Estimated by a model fitted to DFT

With ML-estimated hybrid DFT (HSE06), we obtain for the F-Si pair (F<sub>i</sub>–Si<sub>C</sub>) in C [#227] a binding energy E<sub>b</sub> (positive = bound) for (Si<sub>C</sub>–F<sub>i</sub>)[0] from Si<sub>C</sub>[0] + F<sub>i</sub>[-1] + h⁺ of 0.55 eV.
With ML-predicted hybrid DFT (HSE06), we obtain for Ba on Sn's site next to interstitial Cl in α-SnO [P4/nmm] a binding energy E<sub>b</sub> (positive = bound) for (Ba<sub>Sn</sub>–Cl<sub>i</sub>)[-1] from Ba<sub>Sn</sub>[0] + Cl<sub>i</sub>[-1] of 0.36 eV.
With ML-estimated DFT (r2SCAN), we obtain for Mn migration by the interstitial mechanism in HfZrO4 [Pc] (ordered ferroelectric, charge +2) a migration barrier of 2.34 eV.
With ML-predicted hybrid DFT (HSE06), we obtain for the Zn-C pair (Zn<sub>Si</sub>–C<sub>N</sub>) in sinoite (Si<sub>2</sub>N<sub>2</sub>O) a binding energy E<sub>b</sub> (positive = bound) for (C<sub>N</sub>–Zn<sub>Si</sub>)[+2] from C<sub>N</sub>[+1] + Zn<sub>Si</sub>[+1] of 2.3 eV.
With ML-predicted hybrid DFT (HSE06), we obtain for the Cr-Br pair (Cr<sub>i</sub>–Br<sub>O</sub>) in monoclinic HfO<sub>2</sub> [#14] a binding energy E<sub>b</sub> (positive = bound) for (Br<sub>O</sub>–Cr<sub>i</sub>)[+3] from Br<sub>O</sub>[+1] + Cr<sub>i</sub>[+2] of -0.17 eV.
With ML-hybrid DFT (HSE06), we obtain for the Li-Cr pair (Li<sub>i</sub>–Cr<sub>i</sub>) in beta-Ga<sub>2</sub>O<sub>3</sub> [#12] a binding energy E<sub>b</sub> (positive = bound) for Fermi energy at the conduction band edge of 0.3 eV.
Calculations on the Te-O pair (Te<sub>C</sub>–O<sub>C</sub>) in 4H-SiC [#186] with ML-hybrid DFT (HSE06) (remark: shallow levels aren't counted) yield a trap level E<sub>t</sub> − E<sub>v</sub> (+2/0) of 2.45 eV.
Calculations on the O-Mo pair (O<sub>N</sub>–Mo<sub>B</sub>) in BN [#216] with surrogate hybrid DFT (HSE06) yield a binding energy E<sub>b</sub> (positive = bound) for (Mo<sub>B</sub>–O<sub>N</sub>)[+2] from Mo<sub>B</sub>[+1] + O<sub>N</sub>[+1] of -0.24 eV.